Crystal	Method	Remark	Effective work function [eV]
V3Al on amorphous SiO2	ML-r²SCAN	a learned potential made the glass; this method failed a lab check	3.97
largely disordered Tc3Sr/a-ZrO2, with 7 O/nm² at the interface	ML-r²SCAN	a learned potential made the glass; this method failed a lab check	3.64